Machine-learning estimates for real and hypothetical materials (not first-principles results).

With ML-r2SCAN, we obtain for monoclinic BaScF5 (C2/c) a P-wave velocity V_P of 5.05 km/s.
Calculations on monoclinic CuPd(VO4)2 (P2_1/m) with ML-r2SCAN+U yield a P-wave velocity V_P of 5.24 km/s.
Calculations on monoclinic Ga3SiZn (P2_1/m) with ML-r2SCAN yield a P-wave velocity V_P of 4.00 km/s.
With ML-r2SCAN, we obtain for LaAlSb2O8 (I-4) a P-wave velocity V_P of 5.66 km/s.
Calculations on monoclinic CaSn(PO4)2 (C2/c) with ML-r2SCAN yield a P-wave velocity V_P of 6.04 km/s.
Calculations on tetragonal ScPdMo (I4/mmm) with ML-r2SCAN yield a P-wave velocity V_P of 5.38 km/s.
With ML-r2SCAN, we obtain for tetragonal Ta6W5Bi2 (I4/mmm) a P-wave velocity V_P of 3.28 km/s.
Calculations on tetragonal NiSnGa (P4_2/mmc) with ML-r2SCAN yield a P-wave velocity V_P of 4.65 km/s.